Calculated results with some random noise added

{"formula": "lanthanum aluminium oxide", "sg": "#167", "case": "migration of the Br interstitial, rhombohedral, q=+1", "xc": "approximate r2SCAN", "3D migration energy barrier Em [eV]": 1.17}
{"formula": "strontium titanium trioxide", "sg": "#140", "case": "migration of the Mn interstitial, tetragonal, q=+2, unpaired electrons: 3", "xc": "approximate HSE06", "remark": "If the spin changes on the way, to 5 unpaired electrons, the barrier in r2SCAN in the smaller cell could be as low as 1.53 eV", "3D migration energy barrier Em [eV]": 2.21}
{"formula": "hafnium(IV) oxide", "sg": "#29", "case": "migration of the C interstitial, polar orthorhombic, q=+4", "xc": "approximate HSE06", "migration energy along [0 0 1] [eV]": 1.38}
{"formula": "cadmium(II) telluride", "sg": "#216", "case": "migration of the Na interstitial, zinc-blende, q=+1", "xc": "approximate r2SCAN", "3D migration energy barrier Em [eV]": 0.59}